ML estimates (not first-principles results)

Q: What does ML-r²SCAN give for amorphous Ti27P26Se27Te20 (remark: a learned potential made the glass)?
A: The dielectric constant κ (static) is 22.7.

Task: estimate the ML-r²SCAN result for amorphous Ti85Si15 oxide (remark: a learned potential made the glass).
Answer: dielectric constant κ (static) 23.2

Task: estimate the ML-r²SCAN result for a-ScLaAlOxNy (Sc:La:Al = 49:34:17, O:N = 80:20) (remark: a learned potential made the glass).
Answer: dielectric constant κ (static) 22.0

Q: What does ML-r²SCAN give for a-SiAlOxNy (Si:Al = 89:11, O:N = 95:5) (remark: a learned potential made the glass)?
A: The dielectric constant κ (static) is 4.23.

Q: What does ML-r²SCAN give for a-As0.37Te0.3S0.33 (remark: a learned potential made the glass)?
A: The dielectric constant κ (static) is 16.2.

Task: estimate the ML-r²SCAN result for a-Ge0.36Te0.07Se0.57 (remark: a learned potential made the glass).
Answer: dielectric constant κ (static) 10.9

Q: What does ML-r²SCAN give for a-Ga0.11As0.29Te0.6 (remark: a learned potential made the glass)?
A: The dielectric constant κ (static) is 24.0.

Q: What does ML-r²SCAN give for a-Zn0.68Ga0.2Sn0.12O1.22 (remark: a learned potential made the glass)?
A: The dielectric constant κ (static) is 13.0.